Estimated by a model fitted to DFT

Pd(111) on HfO2(001) (baddeleyite structure); ML-predicted r2SCAN+rVV10 (remark: this method failed a lab check: a work of adhesion's change between two substrates); work of separation 1.35 J/m²
Fd-3m C(111) on F-43m AlP(110); ML-predicted r2SCAN+rVV10; work of separation 3.09 J/m²
P2_12_12_1 BaSiO3 (001) on top of P4/nmm BaHCl (101); ML-predicted r2SCAN+rVV10; work of separation 0.45 J/m²
F-43m YPtSb(110) on Fm-3m NaF(100); ML-predicted r2SCAN+rVV10; work of separation 0.63 J/m²
Pm-3m AuZn (110) on top of Pnma Sb2S3 (100); ML-predicted r2SCAN+rVV10 (remark: this method failed a lab check: work of separation); work of separation 0.61 J/m²
P6_3/mmc Re (10-10) on top of Pmn2_1 Te2SO7 (010); ML-predicted r2SCAN+rVV10 (remark: this method failed a lab check: work of separation); work of separation 0.62 J/m²
P63/mmc Sr(0001) on I41/a SrZnF4(112); ML-predicted r2SCAN+rVV10 (remark: this method failed a lab check: work of separation); work of separation 1.54 J/m²
Fd-3m Si (110) on top of Fd-3m Bi2Sn2O7 (110); ML-predicted r2SCAN+rVV10; work of separation 1.52 J/m²
C2/m TiO(001) on Fm-3m Pt(100); ML-predicted r2SCAN+rVV10; work of separation 4.29 J/m²
Cmcm HfSi2 (010) on top of I4/m Hf5Te4 (110); ML-predicted r2SCAN+rVV10; work of separation 2.01 J/m²
P6/mmm ThNi2(0001) on Pm-3n W(111); ML-predicted r2SCAN+rVV10; work of separation 5.93 J/m²
SrF2 (111) with a Cu (111) overlayer; ML-predicted r2SCAN+rVV10 (remark: this method failed a lab check: a work of adhesion's change between two substrates); work of separation 0.45 J/m²